Predictions of a model fitted to DFT (not first-principles results)

[ML-r2SCAN] RbMg3F7 in C2/m: hole mass = 11.1 m_e
[ML-r2SCAN+U] NiInF6 in P-1: hole mass = 5.1 m_e
[ML-r2SCAN+rVV10] CsK2Rb6Tl3I18 in P-1: hole mass = 3.3 m_e
[ML-r2SCAN+rVV10] Br4Cu2O9Sr4 in P1, no. 1: hole mass = 4.4 m_e
[ML-r2SCAN+U] CaFeGe2O10Si2 in P31m, no. 157: hole mass = 33 m_e
[ML-r2SCAN] InP2Y in P3m1, no. 156: hole mass = 0.50 m_e
[ML-r2SCAN] AgCsO6P2 in P21/c, no. 14: hole mass = 17.6 m_e
[ML-r2SCAN+rVV10] BrF2IRa2 in P4mm, no. 99: hole mass = 2.18 m_e
[ML-r2SCAN+rVV10] AgPSe3F6 in C2/m: hole mass = 2.38 m_e
[an ML model of a calculation of effective masses (r2SCAN on HSE06's structure, without spin-orbit coupling)] gallium dichloride (GaCl2) in Pnna, no. 52: mean hole mass = 3.07 mₑ
[ML-r2SCAN+rVV10] C7H4AgBrO3 in P21/c, no. 14: hole mass = 5.2 m_e
[ML-r2SCAN+rVV10] Pb2Se5 in P1, no. 1: hole mass = 0.53 m_e
[ML-r2SCAN+rVV10] C14H16S4 in P-1, no. 2: hole mass = 3.9 m_e
[ML-r2SCAN] Lu6MoO12 in R-3: hole mass = 3.3 m_e
[ML-r2SCAN, averaged at 300 K, over all directions] AgAl2LiS4 in Pc, no. 7: mean hole mass = 2.83 mₑ
[ML-HSE06] calcium superoxide (Ca(O2)2) in C2/c, no. 15: hole mass = 3.5 m_e